## AgPdBiSe3 [P212121, orthorhombic]
ML-r2SCAN+rVV10 results
hole mass: 1.09 m_e

## BiSbTe2S [R3m]
ML-r2SCAN+rVV10 results
hole mass: 0.270 m_e

## CsHf2Br9 [P2/c, monoclinic]
ML-r2SCAN+rVV10 results
hole mass: 3.3 m_e

## Mn3Sn3Te2O16 [Cm, monoclinic]
ML-r2SCAN+U results
hole mass: 4.0 m_e

## C6H4Br2N2S2 [P-1, triclinic]
ML-r2SCAN+rVV10 results
hole mass: 4.1 m_e

## P12H9CuFBO3 [P-1, triclinic]
ML-r2SCAN+rVV10 results
hole mass: 4.5 m_e

## Sr3(BO3)P [P63/mmc]
ML-r²SCAN results
hole mass: 1.84 m_e

## Bi11SbF36 [C2, monoclinic]
ML-r²SCAN results
hole mass: 11.2 m_e

## CsCuPuSe3 [Cmcm, orthorhombic]
ML-r2SCAN+rVV10 results
hole mass: 1.80 m_e

## NaTi2Cl6 [C2/m, monoclinic]
ML-r2SCAN+U results
hole mass: 6.2 m_e

## C13H14N2O6 [P1, triclinic]
ML-r2SCAN+rVV10 results
hole mass: 9.5 m_e

## Na2Sn6O6Nb2Cl4·2H2O [P21/c, monoclinic]
ML-r2SCAN+rVV10 results
hole mass: 1.50 m_e

## GaPOSe3 [P1, triclinic]
ML-r²SCAN results
hole mass: 1.07 m_e

## Cs2RuOs(CN)6 [Fm-3m, cubic]
ML-r²SCAN results
hole mass: 1.70 m_e

## SrGdLiF6 [P-6, hexagonal]
ML-r²SCAN results
hole mass: 13.6 m_e

## K4NpTi3Be2S12 [I41/amd, tetragonal]
ML-r2SCAN+rVV10 results
hole mass: 3.21 m_e

## Na2W4O13 [P-1, triclinic]
ML-r²SCAN results
hole mass: 4.2 m_e

## Fr9Cs6Cr4Au6F45 [R-3, rhombohedral]
ML-r²SCAN results
hole mass: 48 m_e

## Pb2PuCl8 [C2/m, monoclinic]
ML-r2SCAN+rVV10, without spin-orbit coupling, averaged at 300 K results
mean hole mass: 2.50 mₑ

## SrYAgS3 [Pnma, orthorhombic]
ML-r²SCAN results
hole mass: 1.06 m_e

## Ca5CdSi2O10 [Fd-3m]
ML-r²SCAN results
hole mass: 2.71 m_e

## PtC6N2H18Cl2 [C2/m, monoclinic]
ML-r2SCAN+rVV10 results
hole mass: 12.6 m_e

## KAl4Sb15O44 [P21/c]
ML-r²SCAN results
hole mass: 5.7 m_e

## SrGeO2 [P-31m, trigonal]
ML-r²SCAN results
hole mass: 0.88 m_e

## Cd6(PO4)4·H2O [Cc, monoclinic]
ML-r2SCAN+U results
hole mass: 7.6 m_e

## Rb2AuTaS4 [Fddd, orthorhombic]
ML-r2SCAN+rVV10 results
hole mass: 1.51 m_e

## BaPdF6 [R-3, rhombohedral]
ML-r²SCAN results
hole mass: 6.7 m_e

## ScFe3Al4O12 [Im-3, cubic]
ML-r2SCAN+U results
hole mass: 3.6 m_e

## BaSr2MgPd3O9 [P-31m, trigonal]
ML-r²SCAN results
hole mass: 4.8 m_e

## PbCu3Ta2O8F2 [Ibam, orthorhombic]
ML-r²SCAN results
hole mass: 2.96 m_e

## KNbSi2O7 [P4bm]
ML-r²SCAN results
hole mass: 2.49 m_e

## K4PtO4 [C2/m]
ML-r²SCAN results
hole mass: 14.1 m_e